Learned estimates of DFT results for possibly hypothetical materials.

When cadmium tellurite (Pbca, No. 61) is calculated with ML-r2SCAN, the predicted SOC-corrected band gap is 3.58 eV.
We ran ML-r2SCAN+rVV10 shifted to the HSE06 gap on Al2RbKAs2 (P4mm, No. 99) and found that its RI at 589 nm (along c) is 3.09.